Predictions of a model fitted to DFT (not first-principles results):

[ML-r2SCAN+rVV10] CsTmSiO4 (No. 19): elastic stiffness C11 = 145 GPa
[ML-DFT (r2SCAN)] Ti3Cu4Si6 (No. 139): CIE 1976 lightness = 78.2
[ML-DFT (r2SCAN)] In2Co2SiAu (No. 12): bulk modulus B = 115 GPa
[ML-DFT (r2SCAN)] V3NbGa (No. 11): elastic stiffness C11 = 250 GPa
[ML-r2SCAN+U shifted to the HSE06 gap] ZnCoSiO4 (No. 63): direct absorption coefficient at 589 nm = 0.0 per μm
[ML-DFT (r2SCAN)] RuGa5 (I4/mcm), neutral Ga vacancy, Ga-rich: formation energy without structural relaxation = 1.36 eV
[ML-DFT (r2SCAN)] Mn2Nb6Fe2Ge5 (R-3m): energy span of the magnon dispersion = 267 meV
[ML-DFT (r2SCAN)] GaHfNbO6 (No. 102), temperature: 300 K: lattice part of the thermal conductivity along c = 5.4 W/(m·K)
[ML-DFT (r2SCAN)] HfIn3 (No. 194): lowest plasmon frequency = 12.8 eV
[ML-DFT (r2SCAN)] Cr3Ti4Ge4 (No. 71): interconnect figure of merit ρλ = 28.4 ×10⁻¹⁶ Ω m²
[ML-hybrid DFT (HSE06)] CuCdBTe3 (No. 21): predicted smallest valence-to-conduction band separation at the same k-point = 1.69 eV
[ML-r2SCAN with HSE06 band edges] Sc4In2O9 (No. 165), Co dopant on a Sc site, at the chemical potential limit most favorable to the defect (remark: further charges may be stable): defect formation energy of the 0 charge state for E_F at the valence band edge = 0.70 eV